Compound  Method  Remark  Mean bond length ⟨d⟩ [Å]
glassy Sn0.43Si0.34Zn0.23O1.77  ML-r2SCAN+rVV10  a learned potential made the glass  1.92